ML-r²SCAN+rVV10 with HSE06 band edges gives Cr on Bi's site in Bi2Se3 (C2/m) (in the growth that favours it most) (remark: further charges may be stable) an energy of defect formation with the Fermi level at the gap centre of 0.73 eV. ML-r²SCAN+rVV10 with HSE06 band edges gives ZnIn2Te4(100) (I-4) with a GaSe(0001) (P63/mmc) overlayer a valence band discontinuity ΔEv (positive if higher in GaSe) of 0.50 eV. ML-DFT-r2SCAN gives TaNi6B (R-3m) a room-temperature resistivity of 25.3 micro-ohm cm. ML-HSE06 with spin–orbit coupling predicts that the In0.6875Ga0.3125As0.625P0.375/Mg0.125Zn0.875Se heterojunction grown on InP(110) (remark: this method failed a lab check) has a valence band discontinuity ΔEv (positive if higher in In0.6875Ga0.3125As0.625P0.375) of 0.80 eV.